Machine-learning estimates, not calculations

Calculations on Fm-3m NbN(100) on P-3m1 Ho2O2Se(01-11) with ML-estimated r²SCAN+rVV10 (remark: this method failed a lab check: work of separation) yield a work of separation of 1.33 J/m².